Compound	Symmetry	Functional	Largest atomic magnetic moment [μ_B]
Ba2Ni8Al2O3Te2	I4/mmm	ML-r2SCAN+rVV10	0.331
ZnFe$_6$Ag$_3$F$_{23}$	P2$_1$/m	ML-r2SCAN+U	4.0